Estimates, from a fitted model

Columns: ML-estimated band gap energy [electron volts]; ML-estimated melting temperature T_m [K]; ML-estimated microhardness [gigapascals]; ML-estimated formation enthalpy per atom [eV/atom]
Nd2BaSe4 2.16, 1804, 2.43, -2.24
Ga4HgSb4Se 0.52, 951, 3.06, -0.25
ErPSe 1.02, 1823, 4.52, -1.55
NaCu3TiS4 2.13, 1228, 3.21, -0.90
MoHoClO4 3.28, 1568, 3.67, -2.67
RbAgCO3 3.69, 869, 1.62, -1.42
LuMoClO4 3.43, 1569, 3.88, -2.62
NiS0.95O0.05 0.42, 1410, 1.97, -0.53